Approximate values from a learned model for real and hypothetical materials

ML-HSE06 run on ScIn3Se6 (R-3m) finished: predicted band-gap energy = 1.0 eV
ML-HSE06 run on Ga4In2O9 (P6_3mc) finished: predicted band-gap energy = 3.4 eV
ML-HSE06 run on Y9HgTaMo5O32 (P2) finished: predicted band-gap energy = 3.2 eV
ML-HSE06 run on Sn2Y2NF13 (P-1) finished: predicted band-gap energy = 3.8 eV